Values estimated by a neural network for real and hypothetical materials.

Formula & Space group & System & Functional & Remark & Result \\
\hline
Ca3Zn on amorphous Al2O3 & - & - & ML-DFT (r2SCAN) & a learned potential made the glass; this method failed a lab check & WF_eff 3.27 eV \\
antifluorite Na$_{2}$O(111) on a CsCl-type TiTc(110) substrate & - & - & ML-r2SCAN+rVV10 & this method failed a lab check & separation work 0.59 J/m2 \\
stannite-type Cu$_{2}$CdGeTe$_{4}$(001) on a cubic CdTe(100) substrate, fit 2 & - & - & ML-r2SCAN+rVV10 with HSE06 band edges & - & valence-band offset (Cu$_{2}$CdGeTe$_{4}$ minus CdTe) 0.08 eV \\
amorphous Ga44In39Zn17 oxide & - & - & ML-r2SCAN+rVV10 & a learned potential made the glass & E 107 GPa \\
Cu$_{8}$Cd$_{16}$OSe$_{15}$S$_{8}$ & P1, triclinic & - & ML-HSEsol & - & predicted E$_{g}$ 0.03 eV \\
ScPd on GaN(0001) & - & - & ML-r2SCAN with HSE06 band edges & this method failed a lab check & n-type Schottky barrier 0.91 eV \\
Cu$_{2}$BeSiS$_{4}$ & I-42m, tetragonal & $\mathrm{v_{S}}$ & ML-DD-RSH-CAM & further charges may be stable & (0/−) level relative to the valence band maximum 2.12 eV \\
Na$_{2}$Li$_{2}$SeO$_{3}$ & P2$_{1}$, monoclinic & - & ML-DFT (r2SCAN) & - & predicted E$_{g}$ 2.47 eV \\
Zn$_{3}$RhSe$_{4}$ & P-43m, cubic & (100) face, from the bulk band edges & ML-hybrid DFT (HSE06) & - & E$_{vac}$ − E$_{VBM}$ 5.51 eV \\
amorphous Al$_{0.46}$Y$_{0.3}$Si$_{0.24}$O$_{1.37}$N$_{0.17}$ & - & - & ML-r2SCAN+rVV10 & a learned potential made the glass & E 120 GPa \\
amorphous Al45Y42Zr13 oxide & - & - & ML-r2SCAN+rVV10 & a learned potential made the glass & mass density (ρ) 4.43 g/cm^3 \\
BeCaP$_{4}$ & P4$_{3}$, tetragonal & (110) face & ML-RPBE & - & adsorption energy of CO calculated with the RPBE functional -0.55 eV \\
Sr$_{2}$AgSbO$_{6}$ & P2$_{1}$/c, monoclinic & (011) face & ML-r2SCAN+rVV10 & - & E$_{vac}$ − E$_{VBM}$ 5.17 eV \\
α-In$_{2}$Se$_{3}$ monolayer (tetrahedral In down) contacted by NbS$_{2}$ & - & - & ML-r2SCAN+rVV10 with HSE06 band edges & this method failed a lab check & n-type Schottky barrier 1.38 eV \\
ScGa$_{7}$Sn$_{35}$Te$_{2}$Se$_{7}$ & P6/mmm, hexagonal & migration of the Se interstitial, path: the easiest & ML-r2SCAN on a learned potential's paths & - & migration energy barrier 0.74 eV \\
CdP$_{2}$O$_{6}$ (cadmium metaphosphate) & I-43m, cubic & migration of the Cd interstitial, ion charge: 2, path: the easiest & ML-r2SCAN on a learned potential's paths & - & migration energy barrier 0.80 eV \\
AuCa$_{3}$S$_{2}$ & I4/mmm, tetragonal & (101) face & ML-r2SCAN+rVV10 & - & surface energy per unit area 0.76 J/m2 \\
KB$_{4}$CN$_{3}$ & P-6m2, hexagonal & temperature: 300 & ML-DFT (r2SCAN) & - & κ$_{L}$ (avg., isotopically pure, 300 K, r2SCAN-BTE) 63 W m⁻¹ K⁻¹ \\
(Sr,Ta)O$_{x}$-inserted amorphous SiO$_{2}$/HfO$_{2}$ (inserted cations: 50% Sr, 50% Ta) & - & - & ML-DFT (r2SCAN) & a learned potential made the glass; this method failed a lab check; the HfO2 is largely crystalline & V$_{t}$ shift -0.639 V \\
V$_{2}$Co$_{9}$Ni & P4/mmm, tetragonal & - & ML-DFT (r2SCAN) & - & predicted E$_{g}$ 0.00 eV \\
TiFeIrAl & F-43m & - & ML-DFT (r2SCAN) & - & ε$_{inf}$ 28.5 \\
Mg$_{2}$Al$_{2}$O$_{5}$ & P-3m1, trigonal & $\mathrm{Pd_{O}}$, defect formation energy minimized over growth conditions & ML-r2SCAN with HSE06 band edges & further charges may be stable & midgap formation energy 3.37 eV \\
Fm-3m SrF2(111) on Immm LiC(011) & - & - & ML-r2SCAN+rVV10 with HSE06 band edges & - & valence-band offset (SrF$_{2}$ minus LiC) -3.30 eV \\
SrHfO$_{3}$/CaHfO$_{3}$ heterojunction (substrate: LaScO$_{3}$(001)) & - & - & an ML model of a dielectric-dependent hybrid + spin-orbit coupling & this method failed a lab check & valence-band offset (SrHfO$_{3}$ minus CaHfO$_{3}$) -0.10 eV \\
LiPdSn & P63/mmc & - & ML-DFT (r2SCAN) & - & Drude plasma frequency 6.65 eV \\
SeS (selenium monosulfide) & P3$_{2}$21, trigonal & Se_S + S_Se antisite pair, charge: 0 & ML-r2SCAN+rVV10 & - & antisite pair formation energy (nearby sites) 0.34 eV \\
Ta3Ir2Zn & P4/mmm & - & ML-DFT (r2SCAN) & - & Drude plasma frequency 5.75 eV \\
ordered In$_{0.25}$Ga$_{0.75}$P & P-43m, cubic & $\mathrm{P_{In}}$ & ML-hybrid DFT (HSE06) & further charges may be stable & (0/−) level relative to the valence band maximum 1.93 eV \\
Sr$_{8}$O$_{7}$(O$_{2}$) & Immm, orthorhombic & (107) face & ML-DFT (r2SCAN) & - & E$_{vac}$ − E$_{VBM}$ 3.54 eV \\
Mg$_{3}$V$_{5}$N & I-43m, cubic & (100) face & ML-DFT (r2SCAN) & - & surface energy per unit area 1.53 J/m2 \\
RbSm$_{2}$Lu$_{2}$Hf$_{2}$B$_{10}$O$_{2}$ & P-6m2, hexagonal & - & ML-DFT (r2SCAN) & 4f levels left out & predicted E$_{g}$ 0.00 eV \\
amorphous La62Ga32Zr6 oxide & - & - & ML-r2SCAN+rVV10 & a learned potential made the glass & E 85 GPa \\